Machine-learning estimates, not calculations

cubic YSb (100) grown on rhombohedral Ca2AsI (10-14) by surrogate r2SCAN+rVV10 (remark: this method failed a lab check: work of separation) => work of separation 1.1 J/m²
orthorhombic Co2Si (101) grown on orthorhombic Cu3Sn (001) by surrogate r2SCAN+rVV10 => work of separation 3.2 J/m²
orthorhombic SrNbO3 (010) grown on rhombohedral NaTmS2 (10-14) by surrogate r2SCAN+rVV10 (remark: this method failed a lab check: work of separation) => work of separation 1.9 J/m²
Al2O3 (100) (β-gallia structure) covered by TiN (001) by surrogate r2SCAN+rVV10 (remark: this method failed a lab check: a work of adhesion's change between two substrates) => work of separation 0.6 J/m²
Zr(0001) on K-ended KMgF3(001) (cubic perovskite structure) by surrogate r2SCAN+rVV10 (remark: this method failed a lab check: a work of adhesion's change between two substrates) => work of separation 0.6 J/m²
cubic CoAl (100) grown on cubic YSe (100) by surrogate r2SCAN+rVV10 => work of separation 2.9 J/m²
P-3m1 CaMg2Sb2(0001) on I4/mmm Sr3Ti2O7(001) by surrogate r2SCAN+rVV10 => work of separation 1.2 J/m²
Pm-3m BaSnO3(110) on P4mm BaTiO3(110) by surrogate r2SCAN+rVV10 => work of separation 3.2 J/m²
I4/mmm In(001) on I4/mmm WSi2(110) by surrogate r2SCAN+rVV10 => work of separation 1.8 J/m²
Pm-3m ThRh3(100) on Cmce Ba5Sb4(100) by surrogate r2SCAN+rVV10 (remark: this method failed a lab check: work of separation) => work of separation 2.9 J/m²
Pm-3m YbHg(100) on Fm-3m Cu(110) by surrogate r2SCAN+rVV10 => work of separation 2.8 J/m²
orthorhombic V2B3 (111) grown on orthorhombic YSi (010) by surrogate r2SCAN+rVV10 => work of separation 2.4 J/m²
cubic ScSe (100) grown on hexagonal WC (10-10) by surrogate r2SCAN+rVV10 => work of separation 2.7 J/m²
hexagonal YCo5 (0001) grown on tetragonal Mo5Ge3 (110) by surrogate r2SCAN+rVV10 => work of separation 4.1 J/m²
cubic PdAs2 (111) grown on cubic PbSe (111) by surrogate r2SCAN+rVV10 (remark: this method failed a lab check: work of separation) => work of separation 0.9 J/m²
cubic Nb3Sn (100) grown on orthorhombic HfSi (210) by surrogate r2SCAN+rVV10 => work of separation 3.6 J/m²
cubic Cu3TaTe4 (110) grown on tetragonal BaTiO3 (110) by surrogate r2SCAN+rVV10 => work of separation 0.7 J/m²
orthorhombic SrRuO3 (010) grown on cubic ErMg (110) by surrogate r2SCAN+rVV10 => work of separation 4.8 J/m²
I4/mcm Mo5Si3(101) on P63/mmc WS2(0001) by surrogate r2SCAN+rVV10 (remark: this method failed a lab check: work of separation) => work of separation 1 J/m²
cubic YbPd (111) grown on monoclinic Nb2O5 (100) by surrogate r2SCAN+rVV10 (remark: this method failed a lab check: work of separation) => work of separation 1.6 J/m²
R-3m RbLaO2(0001) on P63mc ZnS(10-10) by surrogate r2SCAN+rVV10 => work of separation 0.3 J/m²
RuAl(110) on ZnWO4(010) (wolframite structure) by surrogate r2SCAN+rVV10 (remark: this method failed a lab check: a work of adhesion's change between two substrates) => work of separation 1.2 J/m²
Pm-3m Fe4N(110) on P63/mmc Mg(0001) by surrogate r2SCAN+rVV10 => work of separation 2 J/m²
cubic TmAu (100) grown on orthorhombic RbO (013) by surrogate r2SCAN+rVV10 (remark: this method failed a lab check: work of separation) => work of separation 0.5 J/m²
tetragonal CuAl2 (211) grown on tetragonal Sn (100) by surrogate r2SCAN+rVV10 => work of separation 1.5 J/m²
Fm-3m Rh2P(110) on Fm-3m Ir(100) by surrogate r2SCAN+rVV10 => work of separation 4.6 J/m²
NiSi (111) (MnP type) covered by Ca (001) by surrogate r2SCAN+rVV10 (remark: this method has passed no lab check, and failed one on pairs that react) => work of separation 2.4 J/m²
Pmn21 Ag3PS4(010) on Fm-3m CaF2(111) by surrogate r2SCAN+rVV10 => work of separation 0.3 J/m²
Y2SiO5 (−111) (X2 oxyorthosilicate type) covered by Ta (110) by surrogate r2SCAN+rVV10 (remark: this method failed a lab check: a work of adhesion's change between two substrates) => work of separation 1.6 J/m²
I41md TaP(001) on Pm-3m TiRe(110) by surrogate r2SCAN+rVV10 => work of separation 5.3 J/m²
Pmmn TaNi3(100) on Pm-3m TmMg(110) by surrogate r2SCAN+rVV10 => work of separation 3.7 J/m²
cubic Mg2Sn (111) grown on cubic ZrO2 (111) by surrogate r2SCAN+rVV10 => work of separation 0.8 J/m²